Surrogate-model predictions

We ran ML-HSE on the F_i–P_O pair in alpha-quartz silicon(IV) oxide (remark: shallow levels aren't counted) and found that its (0/+) thermodynamic transition level above the valence band edge is 2.87 eV. We ran estimated HSE on the Cu_i–S_As pair in gallium monoarsenide (GaAs) (remark: shallow levels aren't counted) and found that its (0/2+) thermodynamic transition level above the valence band edge is 0.87 eV. When the K_i–F_O pair in monoclinic hafnium(IV) oxide is calculated with surrogate HSE (remark: shallow levels aren't counted), the (0/2+) thermodynamic transition level above the valence band edge is 5.09 eV. We ran ML-HSE on B on Si's site next to Sn on Si's site in β-Si3N4 (space group P63/m) (remark: shallow levels aren't counted) and found that its (3-/-) thermodynamic transition level above the valence band edge is 4.69 eV. We ran ML-HSE on the N_i–Sr_Al pair in sapphire (aluminum(III) oxide) (remark: shallow levels aren't counted) and found that its acceptor ionization energy (-/0) is 3.48 eV. We ran ML-predicted HSE on the F_i–Li_Zr pair in ordered Hf0.5Zr0.5O2 (space group Pc) (ordered mixed crystal) (remark: shallow levels aren't counted) and found that its acceptor ionization energy (-/0) is 1.24 eV. When the Ti_Si–Te_C pair in 4H-carborundum is calculated with ML-estimated HSE (remark: shallow levels aren't counted), the (+/2+) thermodynamic transition level above the valence band edge is 1.91 eV. We ran ML-HSE on the N_i–Co_i pair in elemental silicon (Si) (remark: shallow levels aren't counted) and found that its (0/+) thermodynamic transition level above the valence band edge is 0.19 eV. We ran surrogate HSE on the F_O–Cu_In pair in bixbyite diindium trioxide (space group Ia-3) (remark: shallow levels aren't counted) and found that its (0/+) thermodynamic transition level above the valence band edge is 0.85 eV. When the O_i–Cl_i pair in aluminium nitride (AlN) is calculated with ML-HSE (remark: shallow levels aren't counted), the (3-/-) thermodynamic transition level above the valence band edge is 4.44 eV. We ran ML-estimated HSE on the S_O–Ge_La pair in A-type lanthanum sesquioxide (remark: shallow levels aren't counted) and found that its (3-/-) thermodynamic transition level above the valence band edge is 4.46 eV.